| Formula | Symmetry | Method | Predicted band gap [eV] |
|---|---|---|---|
| Ge4SeTe3 | R3m | ML-DD-r2SCANH with spin-orbit coupling | 0.41 |
| K2Cd(PO4)2·2H2O | P21/c | ML-HSE06 | 6.05 |
| BaRb2SnTe4 | P212121 | ML-HSE06 | 1.84 |
| AlBCoCrSe6 | Pm-3m | ML-HSE06 | 0.15 |